Properties predicted by machine learning for real and hypothetical materials:

We ran ML-r2SCAN on Re3Ga (Pm-3m) and found that its bulk modulus is 310 GPa. We ran ML-RPBE on the (01-2) face of Ga4Al2Sn (P-1) and found that its DFT (RPBE) adsorption energy for H* is 0.28 eV. When Im-3m Ta(111) on P21/c Co2Al9(001) is calculated with ML-r2SCAN+rVV10 (remark: this method failed a lab check), the work of separation is 4.38 J/m². We ran ML-r2SCAN on amorphous SiO2/HfO2 with an oxide layer of 75% Y and 25% Te (remark: a learned potential made the glass; this method failed a lab check; the HfO2 is largely crystalline) and found that its Vt shift is -0.432 V.